Estimates, from a fitted model

# ML-estimated lattice constant a [Å]; ML-estimated Debye temperature [K]
Mn3HN (#221), 3.712 515
HgNb6Cs2Br18 (#148), 10.24 143
P4/mmm YFe2BrO4, 3.996 375
Mn3LiGe2O9 (#194), 7.01 503
MnK6O4 (#186), 8.16 286
Tl3Yb5 (#193), 8.15 142
Mg3Ni4LuS12 (#201), 10.26 364
AgAl5 (#216), 5.058 369
TlFe2.4Ni0.6Te3 (#176), 7.98 168
R-3c Cs3CS3F, 10.89 135
P6/mmm EuB2Ir3, 5.670 333
Nb4Ag0.06Cu0.14SiAs2 (#140), 9.69 388
Fm-3m VMn2Ge, 5.543 460
P-43m Te4Au3S, 6.38 139
Pm-3n Ba8Cu2.41Ge43.59, 10.75 269
P-3m1 Sr(NH)2, 4.028 356